## Zn2WO4 [C2/c], N_O
ML-r²SCAN with HSE06 band edges results
remark: further charges may be stable
ε(0/−) − E_v: 0.06 eV

## LaSb3O9 [Cmcm], Mg_La
ML-r²SCAN with HSE06 band edges results
remark: further charges may be stable
ε(0/−) − E_v: 1.10 eV

## La2ZnPtO6 [P21/c], Zr on La's site
ML-DD-RSH-CAM results
remark: further charges may be stable
ε(0/−) − E_v: 3.31 eV

## Sc4C3 [I-43d], Mg_Sc
ML-HSE06 hybrid DFT results
remark: further charges may be stable
ε(0/−) − E_v: 0.00 eV